Estimated by a model fitted to DFT

- zinc blende boron monoarsenide, migration of the zirconium interstitial, +4 charge state: estimated DFT (r2SCAN) migration barrier 2.54 eV
- AlAs (F-43m), Be migration by the interstitial mechanism, zinc-blende, charge 0: ML-predicted DFT (r2SCAN) migration barrier 0.71 eV
- orthorhombic yttrium(III) fluoride, V_{F}-mediated O_{F} diffusion, -2 charge state: ML-DFT (r2SCAN) migration barrier 2.45 eV
- θ-aluminum(III) oxide, migration of the tungsten interstitial, neutral: surrogate DFT (r2SCAN) migration barrier 0.99 eV
- wurtzite aluminium nitride, V_{Al}-mediated Mo_{Al} diffusion, -2 charge state: surrogate DFT (r2SCAN) migration barrier 2.95 eV
- diamond-cubic elemental silicon, V_{Si}-mediated Ta_{Si} diffusion, +1 charge state: ML-DFT (r2SCAN) migration barrier 1.96 eV
- β-gallium sesquioxide, migration of the bismuth interstitial, +1 charge state: ML-estimated DFT (r2SCAN) migration barrier 0.92 eV
- tetragonal strontium titanium trioxide, V_{O}-mediated F_{O} diffusion, +3 charge state: estimated DFT (r2SCAN) migration barrier 0.66 eV
- rhombohedral yttrium oxide fluoride, migration of the calcium interstitial, +2 charge state: estimated DFT (r2SCAN) migration barrier 1.94 eV
- zircon-type ZrSiO4, migration of the nickel interstitial, +1 charge state: estimated DFT (r2SCAN) migration barrier 0.37 eV
- 3C-carborundum, V_{C}-mediated Cl_{C} diffusion, +1 charge state: estimated hybrid DFT (HSE06) migration barrier 4.46 eV
- monoclinic hafnium(IV) oxide, migration of the indium interstitial, +1 charge state: ML-hybrid DFT (HSE06) migration barrier 2.19 eV